Approximate values from a learned model for real and hypothetical materials (not first-principles results)

[ML-r2SCAN meta-GGA] Fe-Ni-Au compound Fe4Ni5Au (P4/mmm, no. 123): unscreened free-carrier plasma energy ħω_p = 6.56 eV